Estimated by a model fitted to DFT

Q: What does ML-estimated r2SCAN+rVV10 give for Tl(0001) on Ta-terminated Ta$_2$N(10$\bar{1}$1) (remark: this method has passed no lab check, and failed one on pairs that react)?
A: The work of separation is 2.4 J/m².

Task: estimate the ML-estimated r2SCAN+rVV10 result for P63/mmc Cr2AlC(10-10) on P63/mmc Hf(10-11).
Answer: work of separation 3.41 J/m²

Task: estimate the ML-estimated r2SCAN+rVV10 result for Pmmn Cu3Al(100) on Cmcm TaB(001).
Answer: work of separation 3.79 J/m²

Task: estimate the ML-estimated r2SCAN+rVV10 result for P63/mmc Os(0001) on Pm-3m Ba3SnO(110).
Answer: work of separation 1.35 J/m²

Task: estimate the ML-estimated r2SCAN+rVV10 result for Fm-3m Co2MnSi(110) on Pnma Rb2ZnCl4(001) (remark: this method failed a lab check: work of separation).
Answer: work of separation 0.42 J/m²

Q: What does ML-estimated r2SCAN+rVV10 give for Pnma Ni2Si(100) on P-3m1 Nd2O3(01-11) (remark: this method failed a lab check: work of separation)?
A: The work of separation is 1.96 J/m².

Q: What does ML-estimated r2SCAN+rVV10 give for P4/nmm Ta2Se(001) on P-3m1 Ta2C(01-11)?
A: The work of separation is 1.23 J/m².

Task: estimate the ML-estimated r2SCAN+rVV10 result for Cu(110) (Fm$\bar{3}$m) on top of CuRhO$_2$(10$\bar{1}$4) (R$\bar{3}$m) (remark: this method failed a lab check: work of separation).
Answer: work of separation 2.4 J/m²

Task: estimate the ML-estimated r2SCAN+rVV10 result for Fd-3m Fe3O4(110) on P-43m Cu3NbSe4(110) (remark: this method failed a lab check: work of separation).
Answer: work of separation 1.28 J/m²

Q: What does ML-estimated r2SCAN+rVV10 give for MgPd(100) (Pm$\bar{3}$m) on top of Fe$_2$B(001) (I4/mcm)?
A: The work of separation is 3.25 J/m².

Q: What does ML-estimated r2SCAN+rVV10 give for Ba$_3$SnO(110) (Pm$\bar{3}$m) on top of MgB$_2$(10$\bar{1}$1) (P6/mmm)?
A: The work of separation is 0.92 J/m².

Q: What does ML-estimated r2SCAN+rVV10 give for MoGe$_2$(101) (Pnma) on top of Ti(0001) (P6$_3$/mmc)?
A: The work of separation is 4.31 J/m².